Estimates only: a machine-learned model predicted what each named method would give, and no value below is a calculation or measurement. Some random noise has been added.

What does ML-predicted r2SCAN+rVV10 give for the relaxed work of adhesion of the In(101)/TiSi-ended Mn5Si3-type Ti5Si3(10-11) interface with Zr at 2.5 atoms per nm² (remark: this method has passed no lab check, and failed one on pairs that react)? about 2.3 J/m².
Within the ML-predicted r2SCAN+rVV10 approximation, the work of separation for W(110) on anti-CdI2-type Nb2C(0001) with C at 10.6 atoms per nm² trapped beneath the film (remark: this method has passed no lab check, and failed one on pairs that react) takes the value 5.8 J/m2.
If you need the impurity-modified work of separation for PdCoO2(01-12) (delafossite structure) coated with Pd(001), with O at 0.33 monolayer coverage at the boundary (remark: this method has passed no lab check, and failed one on pairs that react), ML-predicted r2SCAN+rVV10 gives 1.8 J/m2.
The interfacial work of separation (both surfaces relaxed, impurity retained by the one that binds it more strongly) that ML-predicted r2SCAN+rVV10 assigns to the Pd(111)/rutile-type IrO2(101) stack with 7.1 atoms/nm² of H between the layers (remark: this method has passed no lab check, and failed one on pairs that react) is about 1.53 J/m².
We report the ML-predicted r2SCAN film-substrate work of separation (including relaxation, with the impurity remaining on the surface where it is more stable) for the interface between Os(0001) and CrB-type VB(111) containing B at a dose of 8.6e14 cm^-2 (remark: not checked against measurements) as 4.7 J/m2.
For the Mo(110)/W2C(111) (ζ-Fe2N structure) boundary decorated with S at a coverage of 3/4 ML (remark: this method has passed no lab check, and failed one on pairs that react), the relaxed separation work at the ML-predicted r2SCAN+rVV10 level of theory is 1.78 J/m².
The table lists the ML-predicted r2SCAN work of separation for Cu(001)/shcherbinaite-type V2O5(001) with 5.7e14 atoms/cm² of S between film and substrate (remark: not checked against measurements) as 0.2 J/m².
ML-predicted r2SCAN relaxed adhesion energy (work per area to split the interface, minimized over which surface keeps the impurity) for HfO2(101) (tetragonal zirconia structure) covered first with O at a dose of 3.6e14 cm^-2 and then with In(101) (remark: not checked against measurements): 1.0 J/m2.
For Cu(111) bonded to corundum-type In2O3(01-12) with O at an areal density of 5.5 nm^-2 in between (remark: not checked against measurements), we find the ML-predicted r2SCAN relaxed work of separation to be 1.30 J/m2.
System: the RuAl(110)-on-rhenium diboride-type ReB2(11-20) interface carrying 10.7 Cl atoms per square nanometre (remark: not checked against measurements); functional: ML-predicted r2SCAN; relaxed separation work (lower of the values for leaving the impurity on the film or on the substrate): about 1.2 J/m2.
ML-predicted r2SCAN+rVV10 predicts the relaxed separation energy per unit area for the Cu(001)-on-Mo2N(001) (anti-anatase structure) interface carrying a sheet density of 1.3e15 F atoms per cm² (remark: this method has passed no lab check, and failed one on pairs that react) to be about 1.9 J/m2.
The work of separation (relaxed, with the impurity staying on whichever surface gives the lower energy) obtained with ML-predicted r2SCAN+rVV10 for the W(110)-on-β-YF3-type YF3(001) interface carrying 5.7e14 atoms/cm² of Si (remark: this method failed a lab check: a work of adhesion's change between two substrates) is about 0.6 J/m2.
Based on ML-predicted r2SCAN+rVV10, the relaxed work of separation (cost per unit area of detaching the film, with the impurity on the more favourable face) for RuAl(110) on NiGe(011) (MnP structure) with a sheet density of 4.9e14 B atoms per cm² between them (remark: this method has passed no lab check, and failed one on pairs that react) is estimated at 3.2 J/m².
The predicted work of separation (relaxed, with the impurity staying on whichever surface gives the lower energy) for AgMg(110) bonded to ilmenite-type ZnTiO3(0001) with 9.0e14 atoms/cm² of F in between (remark: this method failed a lab check: a work of adhesion's change between two substrates), using ML-predicted r2SCAN+rVV10, is 1.2 J/m².
Q: What is the ML-predicted r2SCAN impurity-modified work of separation for V2C(111) (ζ-Fe2N structure) coated with Sr(111), with 9.7 atoms/nm² of H at the boundary (remark: not checked against measurements)? A: about 1.60 J/m2.
In the ML-predicted r2SCAN description of an interface holding 14.1 atoms/nm² of Zr between Sn(100) and Pd2Si(11-21) (Fe2P structure) (remark: not checked against measurements), the relaxed adhesion energy (work per area to split the interface, minimized over which surface keeps the impurity) is 2.7 J/m2.
